However they are worded, all statements below give machine-learned estimates of the named method's results, not calculations or measurements. Some random noise has been added.

Property: complex binding energy (sum of the two neutral formation energies minus that of the neutral pair); system: silicon containing a single vanadium atom replacing Si and the N interstitial as nearest neighbours; ML-predicted HSE06 value: 2.68 eV.
With ML-predicted HSE06, the pair dissociation energy (energy needed to split the neutral pair into isolated neutral defects) for the nearest-neighbour configuration of Pd at an interstitial site and a single Ni atom replacing Si in silicon is 1.73 eV.
System: the Ga3InV complex in Si (Fd-3m) (remark: all defects neutral); functional: ML-predicted HSE06; total binding energy: about 5.9 eV.
With the ML-predicted HSE06 functional, the pairwise binding energy for the nearest-neighbour configuration of substitutional Hf and the B_Ge substitutional defect in Ge (remark: all defects neutral) works out to 0.6 eV.
The ML-predicted HSE06 value of the pair binding energy (neutral charge states, negative if unbound) for the nearest-neighbour configuration of Hf substituting for Si and a single Mn interstitial in Si (Fd-3m) is 1.65 eV.
Q: What is the ML-predicted HSE06 defect-pair binding energy (all species neutral, positive for attraction) for the nearest-neighbour configuration of the Pt_Ge substitutional defect and a single Nb interstitial in SiGe? A: 2.2 eV.
If ML-predicted HSE06 is used for the vacancy-dopant cluster S2V in silicon after capturing the Al_i defect, the resulting interstitial trapping energy (energy before capture minus energy after, neutral charge states throughout) is about 3.9 eV.
We consider Si (Fd-3m) containing a single Au atom replacing Si and the Al interstitial as nearest neighbours (remark: all defects neutral), for which the ML-predicted HSE06 pairwise binding energy is about 2.2 eV.
If ML-predicted HSE06 is used for one Br atom in place of a host Ge atom paired with Bi occupying one Ge site at nearest-neighbour distance in SiGe (F-43m), the resulting binding energy (neutral pair relative to its separate neutral parts, positive if bound) is about 0.9 eV.
Modelling a single Sn atom replacing Si and In occupying one Si site side by side in SiGe, ordered as zinc blende (the real alloy is random) with ML-predicted HSE06, one finds that the pair stabilization energy (energy saved by combining two neutral defects into a neutral complex) is about 0.02 eV.
As for the Se2V complex in germanium after capturing an extra Cu atom between lattice sites (remark: all defects neutral), the stepwise interstitial binding energy with ML-predicted HSE06 comes out at 3.24 eV.
As for the complex formed when an extra N atom between lattice sites joins a complex of one vacancy and two Mg on adjoining lattice sites in germanium, the neutral-interstitial binding energy with ML-predicted HSE06 comes out at 4.3 eV.
Note on a vacancy decorated with four Sb on adjacent substitutional sites in germanium: vacancy-dopant cluster binding energy (amount by which the neutral cluster lies below all its isolated neutral parts) with ML-predicted HSE06 is 5.9 eV.
Method: ML-predicted HSE06; property: pairing energy (isolated neutral defects minus neutral pair, positive if bound); structure: Cr at a site normally held by Ge with a single Au interstitial as its nearest neighbour in Ge; value: 1.4 eV.
